ML estimates for real and hypothetical materials (not calculations).

formula & space group & system & functional & specific surface energy [J m⁻²] \\
\hline
W2Si3O12 & Pbcn, orthorhombic & (111) face & ML-r²SCAN+U & 1.1 \\
SrRh2P2 & I4/mmm, tetragonal & (001) face & ML-r2SCAN & 0.8 \\
Au5NaAl2 & Immm & (100) surface & ML-r2SCAN & 0.8 \\
TlGaCr2O8 & P-3m1, trigonal & (10-10) face & ML-r2SCAN & 0.5 \\
CaMg3GeN4 & I4_1/a, tetragonal & (112) face & ML-r2SCAN & 1.6 \\
Sn3Te4 & P6_3/m, hexagonal & (11-20) face & ML-r2SCAN & 0.2 \\
TiS2O8 & P2/c & (010) surface & ML-r2SCAN & 0.3 \\
Y8FePd6Au2Pb8 & P-42m, tetragonal & (102) face & ML-PBEsol & 1.2 \\
CsSr4YAs4 & P2/m, monoclinic & (011) face & ML-r2SCAN & 0.5 \\
YTa3S6 & P6322 & (10-10) surface & ML-r²SCAN+rVV10 & 1.6 \\
Er12Mn2AlSbMo & Pnma, orthorhombic & (001) face & ML-r2SCAN & 1.2 \\
Hf2ZrGe3 & Pnma & (001) surface & ML-r2SCAN & 1.3 \\
TiCoPtZn & F-43m, cubic & (100) face & ML-r2SCAN & 2.4 \\
GeAs & C2/c & (011) surface & ML-r²SCAN+rVV10 & 0.2 \\
ScFe6Ge6 & Amm2, orthorhombic & (013) face & ML-r2SCAN & 1.4 \\
Nb2Sn2C & P6_3/mmc, hexagonal & (0001) face & ML-r2SCAN & 0.6 \\
K2EuSnIBrCl4 & P-1, triclinic & (014) face & ML-r²SCAN+rVV10 & 0.2 \\
YIr2Al3 & P6/mmm & (10-12) surface & ML-r2SCAN & 1.7 \\
Rb2Li3Mo5As6O4 & P-31m, trigonal & (0001) face & ML-r²SCAN+rVV10 & 0.3 \\
Au2Si3Bi & P1, triclinic & (01-1) face & ML-r2SCAN & 0.7 \\
Co13C13Se4 & I-42m, tetragonal & (001) face & ML-r2SCAN & 0.1 \\
ZrRh3 & Pm-3m, cubic & (221) face & ML-r2SCAN & 2.5 \\
CaSnGaBi2 & P6_3mc, hexagonal & (10-10) face & ML-r2SCAN & 0.4 \\
Be3Y3N5 & P-1 & (-111) surface & ML-r²SCAN+rVV10 & 1.5 \\